According to ML-r2SCAN+rVV10 with HSE06 band edges, a film of L21 Co2MnSn(110) on cubic ZnS(110) (remark: this method failed a lab check) has an electron barrier of 1.06 eV.

At the ML-r2SCAN meta-GGA level, Al3Ge2MgPd2Pt (Amm2) shows a plasma frequency of 4.81 eV.

According to ML-r2SCAN with HSE06's shift, a-Hf0.71Sr0.29O1.1N0.407 (remark: a learned potential made the glass; this method failed a lab check) has an estimated Tauc gap of 3.74 eV.

According to ML-r2SCAN meta-GGA, the InAlAs2(110)–Ti5Ge3 interface has an interface energy of 0.71 J/m².

According to ML-r2SCAN with HSE06's shift, a-(Al2O3)0.5(In2O3)0.352(TiO2)0.148 (remark: a learned potential made the glass; this method failed a lab check) has an estimated Tauc gap of 3.72 eV.

At the ML-r2SCAN meta-GGA level, CaGa3LaO7 (Cmm2) shows a hole mass of 4.0 m_e.

At the ML-HSE06 hybrid DFT level, AlPtZr (P63mc) shows an estimated band gap of 0.00 eV.

According to ML-r2SCAN with hybrid band edges, a GaN channel with an amorphous Si0.9Sc0.1O1.95 dielectric (remark: a learned potential made the glass; this method failed a lab check) has an electron barrier of 4.01 eV.

At the ML-DD-RSH-CAM level, Cr at the Mo position (Cr_Mo) in ordered W0.25Mo0.75SeS (P3m1) (remark: further charges may be stable) shows a transition level above valence band (0/-1) of 0.59 eV.

At the ML-HSEsol level, Al2Ga2O4Sn (R3) shows an estimated band gap of 1.25 eV.

According to ML-r2SCAN+rVV10, Cu2N6PtRe3 (P-62m) has a plasma frequency of 2.80 eV.

At the ML-r2SCAN meta-GGA level, SrHfCu2Sn6 (P21/m) shows a bulk modulus of 64 GPa.

At the ML-DD-RSH-CAM level, N at the O position (N_O) in CCuLiO3 (P21/c) (remark: further charges may be stable) shows a transition level above valence band (0/-1) of 2.82 eV.

At the ML-r2SCAN+rVV10 level, Fe(110)/orthorhombic perovskite-structured LaInO3(010) (remark: this method failed a lab check) shows a work of separation of 2.78 J/m².

According to an ML model of a learned potential, Ga67Si9Sb24 amorphous alloy (at.%) has a density of 4.98 g/cm³.

According to an ML model of a learned potential, Si17.2Ta9.7Ti5.5O62.8N4.7 glass has a density of 3.95 g/cm³.

According to ML-r2SCAN meta-GGA, Sr10GaGe5 (I422) has a plasma energy in r2SCAN of 1.18 eV.

At the ML-r2SCAN meta-GGA level, Ca3PSb (Cmcm) (temperature: 300) shows a mean lattice thermal conductivity with one isotope of each element at 300 K by the Boltzmann equation in r2SCAN of 1.58 W/(m K).

According to ML-r2SCAN+rVV10 with HSE06 band edges, a film of fcc Cu(100) on rhombohedral RbLuSe2(0001) (remark: this method failed a lab check) has an electron barrier of 2.68 eV.

According to ML-r2SCAN meta-GGA, amorphous SiO2 with a Pd3Pb metal gate (remark: a learned potential made the glass; this method failed a lab check) has an effective work function of 4.32 eV.

According to ML-r2SCAN+rVV10, H26NO2S2Sn26V (P21) has a hole mass of 1.67 m_e.

At the ML-r2SCAN+rVV10 with HSE06 band edges level, Zn(0001) on LaGaO3(010) (orthorhombic perovskite structure) shows an electron barrier of 2.33 eV.

According to ML-r2SCAN+rVV10, C8H18N4O4 (P21/c) has a hole mass of 9.1 m_e.

At the ML-r2SCAN+U level, the (10-2) surface of Na5Mn2CrF12 (P21/c) shows a surface energy of 0.48 J/m2.